Machine-learning estimates, not calculations

formula; space group; system; theory; result
Si; Fd-3m; Se migration by the interstitial mechanism, diamond-cubic, charge -2; ML-estimated r2SCAN; long-range migration barrier 1.03 eV
bulk 2H-WSe2; -; nearest-neighbour pair of a single O atom replacing Se and O on the Se sublattice; ML-HSE06; binding energy when E_F lies at mid-gap 0.16 eV